Learned estimates of DFT results for materials that may not exist.

[ML-r2SCAN] Cr6W5Ru (Immm, #71): crystal binding energy relative to isolated atoms = 5.50 eV/atom